Estimates, from a fitted model

Columns: ML-estimated incompressibility [GPa]; ML-estimated volume per atom V₀ [Å³ per atom]
Ti5Te8 46.6 25
Zr3Si0.66Ge0.34C2 166 14.9
YSe$_{12}$ 19.0 28
RbTeO$_{3}$ (Pnma) 79 15.8
Al$_{0.89}$B$_{1.88}$Ga$_{0.12}$ 167 8.9
SrHg$_{3}$S$_{4}$ 42.7 25
Sc$_{0.5}$Zr$_{0.86}$F$_{3.14}$ 69 14.1
Ca$_{3}$S$_{1.88}$Se$_{0.12}$ 51 26